Output of a DFT surrogate for materials that may not exist (not simulated directly)

crystal, space group, theory, result
tetragonal Cu2GdSi2, I4/mmm, ML-r2SCAN meta-GGA, Drude plasma frequency 4.6 eV
tetragonal GaBe2LiSe4, I-42m, ML-r2SCAN meta-GGA, "average lattice thermal conductivity κL at 300 K without isotope scattering (Boltzmann transport equation, r2SCAN) 22 W/m·K"